Estimated by a model fitted to DFT

Fm-3m Th(111) on I4/mcm CuAl2(110)
functional: ML-predicted r2SCAN+rVV10
separation work: 2.61 J m-2

orthorhombic Mo2C (010) on cubic RhSi (110)
functional: ML-predicted r2SCAN+rVV10
separation work: 3.78 J m-2

Fm-3m Cu(110) on P-4m2 CdZnTe2(001) [zincblende (100)]
functional: ML-predicted r2SCAN+rVV10
remark: this method failed a lab check: work of separation
separation work: 1.25 J m-2

P63/mmc Ho(0001) on R-3m Sr3P2O8(0001)
functional: ML-predicted r2SCAN+rVV10
remark: this method failed a lab check: work of separation
separation work: 0.85 J m-2

cubic V3Si (100) on tetragonal TiH2 (112)
functional: ML-predicted r2SCAN+rVV10
separation work: 3.97 J m-2

hexagonal Ti (10-10) on tetragonal Li2CN2 (101)
functional: ML-predicted r2SCAN+rVV10
remark: this method failed a lab check: work of separation
separation work: 1.15 J m-2

trigonal BaMg2As2 (0001) on tetragonal Ba2ZnN2 (101)
functional: ML-predicted r2SCAN+rVV10
separation work: 0.93 J m-2

P4/mbm YB4(110) on I4/mmm Pt2Si(101)
functional: ML-predicted r2SCAN+rVV10
separation work: 3.22 J m-2

P4/mmm K2PdCl4(001) on Ia-3 In2O3(100)
functional: ML-predicted r2SCAN+rVV10
separation work: 0.93 J m-2

orthorhombic ZrPtGe (001) on tetragonal MnPd (001)
functional: ML-predicted r2SCAN+rVV10
separation work: 3.83 J m-2

I4/mcm W2B(101) on Pnma Pd3B(001)
functional: ML-predicted r2SCAN+rVV10
separation work: 4.56 J m-2

tetragonal Ta3B2 (100) on cubic BaMoO3 (100)
functional: ML-predicted r2SCAN+rVV10
separation work: 3.51 J m-2

P63/mmc Ti2GaC(0001) on Cmcm SrSn(010)
functional: ML-predicted r2SCAN+rVV10
separation work: 1.77 J m-2

P63/mmc La(0001) on R-3m Bi2Te2S(0001)
functional: ML-predicted r2SCAN+rVV10
remark: this method failed a lab check: work of separation
separation work: 1.81 J m-2

cubic PrH2 (111) on cubic KBr (100)
functional: ML-predicted r2SCAN+rVV10
remark: this method failed a lab check: work of separation
separation work: 0.25 J m-2

tetragonal MnGa (001) on tetragonal WSi2 (110)
functional: ML-predicted r2SCAN+rVV10
separation work: 3.95 J m-2

cubic Nb3Au (100) on cubic TbMg (100)
functional: ML-predicted r2SCAN+rVV10
separation work: 3.36 J m-2

cubic TiN (100) on orthorhombic IrSi (101)
functional: ML-predicted r2SCAN+rVV10
separation work: 1.9 J m-2

cubic BaO (100) on tetragonal AgAlSe2 (101)
functional: ML-predicted r2SCAN+rVV10
separation work: 0.61 J m-2

tetragonal Sn (100) on tetragonal ZnF2 (101)
functional: ML-predicted r2SCAN+rVV10
remark: this method failed a lab check: work of separation
separation work: 0.48 J m-2

I41/amd Mo2N(100) on P63/mcm Hf5Ge3(10-10)
functional: ML-predicted r2SCAN+rVV10
separation work: 3.96 J m-2

hexagonal Ti3Al (10-10) on trigonal CaZn2As2 (0001)
functional: ML-predicted r2SCAN+rVV10
remark: this method failed a lab check: work of separation
separation work: 2.47 J m-2

tetragonal V5Si3 (100) on hexagonal Tl (0001)
functional: ML-predicted r2SCAN+rVV10
separation work: 2.2 J m-2

hexagonal Ta2AlC (0001) on cubic BaMoO3 (110)
functional: ML-predicted r2SCAN+rVV10
separation work: 2.82 J m-2